Estimates, from a fitted model

Columns: ML-estimated volume per atom [Å^3]; ML-estimated modulus of compression [gigapascals]; ML-estimated linear expansion coefficient [10⁻⁶/K]
HfCo6Ge4 | 12.84 182 11
ZrTa2N3 | 11.03 304 6.9
SrErAgS3 | 22.7 61 14
CsLu7O11 | 14.67 131 9
MnInRh2 | 15.24 167 11
MgAl1.5Ga0.5S4 | 19.17 75 10
KMg3P3O11 | 12.35 76 12
CeIn2Pd | 23.0 78 16